Machine-learning estimates, not calculations

Crystal & Space group & System & Method & Remark & Result \\
\hline
bixbyite In2O3 & - & Ga_In substitutional defect with K occupying one In site as its nearest neighbour & ML-predicted HSE06 & - & binding energy (positive if they attract) (Ga_In(0) + K_In(+1) → Ga_In–K_In(+1)) 0.82 eV \\
4H-SiC & - & Al_Si-Bi_C pair & estimated HSE06 & - & pair binding energy (Al_Si(-1) + Bi_C(+2) → Al_Si–Bi_C(+1)) 1.49 eV \\
monoclinic HfO2 & - & vacant Hf site paired with Ni at an interstitial site at nearest-neighbour distance & estimated HSE06 & shallow levels aren't counted & transition level below conduction band (+2/+1) 4.75 eV \\
monoclinic ZrO2 & - & I in place of one O atom beside Al in place of one Zr atom & estimated HSE06 & shallow levels aren't counted & transition level above valence band (+4/+2) 0.66 eV \\
silicon & - & single Cu interstitial as a nearest neighbour of substitutional S on the Si site & ML-HSE06 & - & pair binding energy at total charge +1 0.94 eV \\
zinc-blende BAs & - & Si in place of one B atom beside Se in place of one As atom & ML-HSE06 & shallow levels aren't counted & +2/0 level relative to the VBM 1.01 eV \\
zinc-blende GaP & F-43m & complex of Mn on the Ga site and interstitial H & ML-HSE06 & - & binding energy (positive if they attract) (between neutral defects) 2.06 eV \\
cubic GaAs & - & first-neighbour pair formed by C at a site normally held by As and Ga occupying one As site & surrogate HSE06 & - & neutral complex dissociation energy 0.67 eV \\
wurtzite GaN & - & 1NN complex of substitutional P on the Ga site with Ti substituting for Ga & ML-predicted HSE06 & - & binding energy when E_F lies at the conduction band's bottom 0.56 eV \\
wurtzite AlN & - & Mn in place of one Al atom next to an Y atom occupying an Al site & surrogate HSE06 & - & pair binding energy at total charge 0 0.21 eV \\
alpha-Al2O3 & R-3c & empty Al lattice site in the first coordination shell of the As_Al substitutional defect & estimated HSE06 & shallow levels aren't counted & ε(0/-1) referenced to the valence band edge 1.27 eV \\
β-Si3N4 & P63/m & 1NN complex of the Mn_Si substitutional defect with an extra O atom between lattice sites & ML-predicted HSE06 & - & energy released by the reaction Mn_Si(-2) + O_i(-2) → Mn_Si–O_i(-4) -1.29 eV \\
diamond-cubic Ge & Fd-3m & C_Ge-Ni_i complex & ML-estimated HSE06 & - & binding energy (positive if they attract) (C_Ge(0) + Ni_i(0) → C_Ge–Ni_i(0)) 0.21 eV \\
Hf0.5Zr0.5O2 in hafnia's polar orthorhombic form, with Hf and Zr in alternate (001) planes & - & complex of the Ba_Hf substitutional defect and substitutional As on the O site at nearest-neighbour separation & ML-HSE06 & - & binding energy of the pair in charge state +3 2.92 eV \\
YF3 & Pnma & Ge_int, q = +4, orthorhombic & estimated r2SCAN & - & hopping barrier for long-range diffusion 2.04 eV \\
α-quartz SiO2 & - & Na_Si-Li_i pair & ML-HSE06 & - & binding energy (attraction positive) for Na_Si(+1) + Li_i(+1) → Na_Si–Li_i(+2) 0.11 eV \\
rutile SnO2 & P42/mnm & F_O-Se_O complex & ML-estimated HSE06 & shallow levels aren't counted & transition level above valence band (+5/+3) 0.23 eV \\
cuprite Cu2O & - & nearest-neighbour pair of the Na-on-Cu substitution and the C interstitial & estimated HSE06 & - & stabilization energy of the pair in Na_Cu(0) + C_i(0) → Na_Cu–C_i(0) 0.46 eV \\
hexagonal La2O3 & - & N_i defect paired with S occupying one O site at nearest-neighbour distance & ML-estimated HSE06 & - & reaction energy gain for S_O(0) + N_i(-1) → S_O–N_i(-1) 0.22 eV \\
Y2O3 & Ia-3 & +2 state of Se on O moving with a neighbouring V_O, bixbyite & ML-HSE06 & - & activation energy for migration 2.08 eV \\
HfSiO4 & - & Co interstitial, q = +2, zircon-type & ML-estimated HSE06 & - & energy barrier for diffusion (excluding formation) 0.61 eV \\
ceria (CeO2) & - & substitutional Fe on the Ce site immediately neighbouring an empty O lattice site & ML-HSE06 & shallow levels aren't counted & thermodynamic charge transition level (+2/+1) from the valence band 1.38 eV \\